Within ML-r²SCAN, calcium titanate [P6₃/mmc] is found to have an ab-plane hole mass of 1.44 m₀.